Se₁₁H₁₁ClO₃ (P2₁) was studied in ML-r2SCAN+rVV10, where its effective electron mass in the c direction equals 2.12 m₀.

GaRhMoO₆ (P4₂nm) was studied in ML-r2SCAN, where its effective electron mass in the c direction equals 1.29 m₀.

Nd₃MnGaS₇ (P6₃) was studied in ML-r2SCAN, where its effective electron mass in the c direction equals 1.42 m₀.

Within ML-r2SCAN, La₂ScAgS₅ (Cmc2₁) is found to have an effective electron mass in the c direction of 1.00 m₀.

K₂CaYbBi₂ (P-4m2) was studied in ML-r2SCAN+rVV10, where its effective electron mass in the c direction equals 0.49 m₀.

paramelaconite (Cu₄O₃) was studied in ML-r2SCAN, where its effective electron mass in the c direction equals 3.2 m₀.

Rb₂Si₂Ge₂O₇ (P-3m1) was studied in ML-r2SCAN, where its effective electron mass in the c direction equals 1.64 m₀.

Within ML-r2SCAN, Ta₃TiTlZn₄O₁₄ (P-1) is found to have an effective electron mass in the c direction of 4.6 m₀.